Machine-learning estimates, not calculations

When the Co₂FeAl(100) (Fm3̄m)/scandium trialuminide (110) (Pm3̄m) interface is calculated with estimated r²SCAN+rVV10, the work of separation is 4.14 J/m². When the erbium arsenide (100) (Fm3̄m)/TaNi₂(112) (I4/mmm) interface is calculated with estimated r²SCAN+rVV10, the work of separation is 2.6 J/m². When the chromium tetraboride (001) (Pnnm)/zinc tungstate (110) (P2/c) interface is calculated with estimated r²SCAN+rVV10 (remark: this method failed a lab check: work of separation), the work of separation is 1.92 J/m². When the tungsten carbide (112̄0) (P6̄m2)/Gd₂BiO₂(001) (I4/mmm) interface is calculated with estimated r²SCAN+rVV10, the work of separation is 3.17 J/m².